## Sn3Zn9S20 (I-4, tetragonal)
ML-r2SCAN+rVV10 results
mean lattice thermal conductivity with one isotope of each element at 300 K by the Boltzmann equation in r2SCAN: 4 W/(m K)

## CoCa2O4 (Pnma, orthorhombic)
ML-r2SCAN results
mean lattice thermal conductivity with one isotope of each element at 300 K by the Boltzmann equation in r2SCAN: 6 W/(m K)

## BaGe2NbN5 (P21, monoclinic), at T = 300 K
ML-r2SCAN results
isotopically pure lattice thermal conductivity: 4 W/(m K)

## Cu2MgSnS4 (P-1)
ML-r2SCAN results
mean lattice thermal conductivity with one isotope of each element at 300 K by the Boltzmann equation in r2SCAN: 4 W/(m K)

## Nb2MgO4 (Pnnm, orthorhombic), at T = 300 K
ML-r2SCAN results
isotopically pure lattice thermal conductivity: 32 W/(m K)

## Li7N2At (R3m, rhombohedral), at T = 300 K
ML-r2SCAN results
isotopically pure lattice thermal conductivity: 2.5 W/(m K)

## CdMg2S3 (P-3, trigonal)
ML-r2SCAN+rVV10 results
mean lattice thermal conductivity with one isotope of each element at 300 K by the Boltzmann equation in r2SCAN: 4 W/(m K)

## PTeCl (C2/m, monoclinic), at T = 300 K
ML-r2SCAN+rVV10 results
isotopically pure lattice thermal conductivity: 2.2 W/(m K)

## GaCrF6 (P-62c), at 300 K
ML-r2SCAN results
isotopically pure lattice thermal conductivity: 10 W/(m K)

## tetragonal gamma-lithium aluminate, at T = 300 K
ML-r2SCAN results
isotopically pure lattice thermal conductivity: 19 W/(m K)

## C9H8N2O7 (Fdd2, orthorhombic)
ML-r2SCAN results
mean lattice thermal conductivity with one isotope of each element at 300 K by the Boltzmann equation in r2SCAN: 1.2 W/(m K)

## MoTaKSe4 (Pmm2, orthorhombic), at T = 300 K
ML-r2SCAN+rVV10 results
isotopically pure lattice thermal conductivity: 5 W/(m K)

## Sr2GeTe4 (Ama2, orthorhombic), at T = 300 K
ML-r2SCAN+rVV10 results
isotopically pure lattice thermal conductivity: 0.5 W/(m K)

## PbCoTl3KCl8 (I-4m2, tetragonal), at T = 300 K
ML-r2SCAN+U+rVV10 results
isotopically pure lattice thermal conductivity: 0.4 W/(m K)

## ScAuBaTe2Se (Cmcm, orthorhombic)
ML-r2SCAN+rVV10 results
mean lattice thermal conductivity with one isotope of each element at 300 K by the Boltzmann equation in r2SCAN: 1.3 W/(m K)

## Li2Se (Fm-3m), at 300 K
ML-r2SCAN results
isotopically pure lattice thermal conductivity: 13 W/(m K)

## Fe2RbFrO4 (Cm, monoclinic), temperature: 300
ML-r2SCAN results
mean lattice thermal conductivity with one isotope of each element at 300 K by the Boltzmann equation in r2SCAN: 1.2 W/(m K)

## LaIn3B4O12 (R32, rhombohedral), at T = 300 K
ML-r2SCAN results
isotopically pure lattice thermal conductivity: 3 W/(m K)

## BeGeAs2 (P41212)
ML-r2SCAN results
mean lattice thermal conductivity with one isotope of each element at 300 K by the Boltzmann equation in r2SCAN: 26 W/(m K)

## Ba2MoO5 (P212121), temperature: 300
ML-r2SCAN results
mean lattice thermal conductivity with one isotope of each element at 300 K by the Boltzmann equation in r2SCAN: 1.2 W/(m K)

## LaGeAsS6 (P312, trigonal), at T = 300 K
ML-r2SCAN results
isotopically pure lattice thermal conductivity: 1.9 W/(m K)

## ordered Sc0.25In0.75N (Cm, monoclinic)
ML-r2SCAN results
mean lattice thermal conductivity with one isotope of each element at 300 K by the Boltzmann equation in r2SCAN: 59 W/(m K)

## magnesium titanate (MgTiO3) (R-3, rhombohedral), temperature: 300
ML-r2SCAN results
mean lattice thermal conductivity with one isotope of each element at 300 K by the Boltzmann equation in r2SCAN: 12 W/(m K)

## In2LiKP2S9 (P-1, triclinic)
ML-r2SCAN+rVV10 results
mean lattice thermal conductivity with one isotope of each element at 300 K by the Boltzmann equation in r2SCAN: 0.6 W/(m K)

## ordered Ba0.8Sr0.2S (R-3m, rhombohedral), at T = 300 K
ML-r2SCAN+rVV10 results
isotopically pure lattice thermal conductivity: 5 W/(m K)

## MoAlFO6 (P42nm, tetragonal), at T = 300 K
ML-r2SCAN+U results
isotopically pure lattice thermal conductivity: 9 W/(m K)

## Sb16Te9Se3S12 (P1, triclinic), at T = 300 K
ML-r2SCAN+rVV10 results
isotopically pure lattice thermal conductivity: 0.8 W/(m K)

## In2Fe3F8 (Fm-3m, cubic), at T = 300 K
ML-r2SCAN+rVV10 results
isotopically pure lattice thermal conductivity: 1.2 W/(m K)

## strontium yttrium oxide (SrY2O4) (Cmcm, orthorhombic), at T = 300 K
ML-r2SCAN results
isotopically pure lattice thermal conductivity: 8 W/(m K)

## Sr3La2C5O15F2 (C2/m, monoclinic), at T = 300 K
ML-r2SCAN results
isotopically pure lattice thermal conductivity: 1.6 W/(m K)

## V2LiSbOF14 (Cc, monoclinic), at T = 300 K
ML-r2SCAN+U results
isotopically pure lattice thermal conductivity: 0.8 W/(m K)

## NiCaSiO4 (Pnma, orthorhombic)
ML-r2SCAN results
mean lattice thermal conductivity with one isotope of each element at 300 K by the Boltzmann equation in r2SCAN: 8 W/(m K)